A fitted model's guesses for real and hypothetical materials (not first-principles results):

Crystal; Space group; Case; Functional; Remark; Result
tetragonal CuAl2(110)/trigonal GeO2(10-11); -; -; ML-r²SCAN+rVV10; this method failed a lab check; work of separation W_sep 2.19 J m⁻²
tetragonal Ba3In2O6(001)/cubic InP(110); -; -; ML-r²SCAN+rVV10; this method failed a lab check; work of separation W_sep 0.63 J m⁻²
BaCu2S3SeSi; P1; -; ML-r²SCAN and r²SCAN+rVV10; -; electronic contribution to the dielectric constant 5.77
Al2As3In; Cc; V_As defect; ML-r²SCAN+rVV10 with HSE06 band edges; further charges may be stable; donor level (+/0) above E_v 0.95 eV
Mn2Nb2O7; C2/m; calculated at 300 K; ML-r²SCAN; -; lattice contribution to thermal conductivity in the isotopically pure limit 2.03 W/mK
AsRh2Si (010); Pmn21; -; ML-r²SCAN; -; r²SCAN ΔE_ads(S) -0.73 eV
CaFe2O4-type SrY2O4(001)/orthorhombic Pd3B(001); -; -; ML-r²SCAN+rVV10; this method failed a lab check; work of separation W_sep 1.56 J m⁻²
amorphous C50H32Nb18 at 2.476 g/cm³; -; -; ML-r²SCAN+rVV10; a learned potential made the glass; per-atom formation energy 0.17 eV atom⁻¹
ScNiGa2 on ZnO(000-1); -; -; ML-r²SCAN with HSE06 band edges; this method failed a lab check; n-type SBH -0.02 eV
K0.5Ag0.5Ta0.5Nb0.5O3/AgNb0.25Sb0.75O3 interface, pseudomorphic on BiAl0.25Sc0.75O3(001); -; -; an ML model of a dielectric-dependent hybrid + spin-orbit coupling; this method failed a lab check; conduction band lineup (AgNb0.25Sb0.75O3 measured from K0.5Ag0.5Ta0.5Nb0.5O3) -0.69 eV
Ba4Cu3O24Ra2V6; P2/c; -; ML-r²SCAN; -; bulk modulus B 70 GPa
rhombohedral La2GeI2(0001)/cubic PbTe(100); -; -; ML-r²SCAN+rVV10; this method failed a lab check; work of separation W_sep 0.24 J m⁻²
PrErI6; R3m; (01-12) surface; ML-r²SCAN+rVV10; 4f levels left out; ionization potential 6.71 eV
Mo2O11Se2Sr; P-1; -; ML-r²SCAN+rVV10; -; effective mass of electrons 5.9 m0
InAs/SiGe (43.75% Ge) interface, pseudomorphic on Ge(001); -; -; ML-HSE06 + spin-orbit coupling; this method failed a lab check; valence band lineup (InAs measured from Si0.5625Ge0.4375) 0.16 eV
amorphous Nd0.6Lu0.4O1.09N0.27 on GaN; -; -; ML-r²SCAN with hybrid band edges; "a learned potential made the glass; this method failed a lab check; 4f levels left out"; CBO (Nd0.6Lu0.4O1.09N0.27 relative to GaN) 0.96 eV